These calculated values have been blurred a little, so none is exact

Crystal  Symmetry  System  Method  Remark  Result
sapphire (aluminium oxide)  -  V$_{O}$-H$_{i}$ associate  approximate hybrid DFT (HSE06)  the atom fills the vacancy  (1−/1+) transition level above the valence band 6.89 eV
monoclinic HfO2  P21/c  In on Hf's site next to a vacancy of O  approximate hybrid DFT (HSE06)  -  (3−/2−) triple acceptor level above the valence band 5.66 eV
silicon-I  -  As$_{Si}$-Sb$_{Si}$ associate  approximate hybrid DFT (HSE06)  -  E$_{bind}$ (positive means attraction) for (As$_{Si}$-Sb$_{Si}$)[0] formed from As$_{Si}$[1+] + Sb$_{Si}$[1+] + 2 e⁻ -0.03 eV
zincblende silicon carbide  -  V$_{C}$-H$_{i}$ associate  approximate hybrid DFT (HSE06)  the atom fills the vacancy  (1+/3+) transition level above the valence band 1.24 eV
cubic diamond (carbon)  -  Si$_{C}$-H$_{i}$ associate  approximate hybrid DFT (HSE06)  -  E$_{bind}$ (positive means attraction) for Fermi energy at the conduction band edge 0.25 eV
monoclinic zirconium oxide  P2$_{1}$/c  Mg$_{Zr}$-Ti$_{Zr}$ associate  approximate hybrid DFT (HSE06)  -  E$_{bind}$ (positive means attraction) for neutral defects 0.02 eV
wurtzite aluminum nitride  P6$_{3}$mc  Mg$_{Al}$-Zn$_{Al}$ associate  approximate hybrid DFT (HSE06)  -  E$_{bind}$ (positive means attraction) for (Mg$_{Al}$-Zn$_{Al}$)[1+] formed from Mg$_{Al}$[0] + Zn$_{Al}$[1+] 0.13 eV